A fitted model's guesses

We ran ML-r²SCAN on tetragonal SnCo12Sb3 (#123) and found that its plasmonic FOM (−Re ε/Im ε) at 633 nm is 0.25.